Estimated by a model fitted to DFT

[surrogate HSE06 hybrid DFT] HfO2 in Pca21, interstitial Hf next to interstitial O: E_bind (isolated defects minus complex) for Hf_i^{••••} + O_i′′ -> (Hf_i–O_i)^{••} = 2.23 eV
[ML-HSE06 hybrid DFT] sapphire (aluminum(III) oxide), Sb dopant on an Al site complexed with a Mg dopant on an Al site: E_bind (isolated defects minus complex) for Mg_Al′ + Sb_Al^{••} -> (Mg_Al–Sb_Al)^{•} = 1.03 eV
[ML-HSE06 hybrid DFT] hafnium zirconate in Pc, Cu interstitial complexed with an O-on-Hf antisite, an ordered alloy: E_bind (isolated defects minus complex) for Fermi energy at mid-gap = 1.4 eV
[surrogate HSE06 hybrid DFT] zirconium(IV) silicate in I4_1/amd, Nb dopant on a Si site complexed with a Ca dopant on a Zr site: E_bind (isolated defects minus complex) for Ca_Zr′′ + Nb_Si^{×} -> (Ca_Zr–Nb_Si)′′ = 0.23 eV
[ML-predicted HSE06 hybrid DFT] rutile tin(IV) oxide, Mn interstitial complexed with a Nb dopant on a Sn site: E_bind (isolated defects minus complex) for neutral defects = 0.25 eV
[ML-predicted HSE06 hybrid DFT] m-zirconium(IV) oxide, vanadium interstitial complexed with a Sn dopant on a Zr site: E_bind (isolated defects minus complex) for Sn_Zr′′ + vanadium_i^{×} -> (Sn_Zr–vanadium_i)′′ = 0.5 eV
[surrogate HSE06 hybrid DFT] 4H-carborundum, Cl interstitial complexed with a P dopant on a Si site: E_bind (isolated defects minus complex) for P_Si^{•} + Cl_i^{•} -> (P_Si–Cl_i)^{••} = -0.32 eV
[ML-estimated HSE06 hybrid DFT] beta-Ga2O3 in C2/m, Cu on Ga's site next to In on Ga's site: E_bind (isolated defects minus complex) for neutral defects = 0.05 eV
[surrogate HSE06 hybrid DFT] MgO in Fm-3m, Be on Mg's site next to Ca on Mg's site: E_bind (isolated defects minus complex) for neutral defects = 0.29 eV
[surrogate HSE06 hybrid DFT] zinc-blende InP in F-43m, Sb on In's site next to interstitial K: E_bind (isolated defects minus complex) for Sb_In^{•} + K_i^{•} -> (Sb_In–K_i)^{••} = -0.25 eV
[estimated HSE06 hybrid DFT] anatase (titanium(IV) oxide), H interstitial complexed with a Se dopant on an O site: E_bind (isolated defects minus complex) for Se_O^{×} + H_i^{•} -> (Se_O–H_i)^{•} = 0.08 eV
[ML-estimated HSE06 hybrid DFT] zinc-blende SiGe in F-43m, Cd on Ge's site next to interstitial vanadium (V, which isn't a vacancy), an ordered alloy: E_bind (isolated defects minus complex) for Cd_Ge′ + vanadium_i^{••} -> (Cd_Ge–vanadium_i)^{•} = 1.47 eV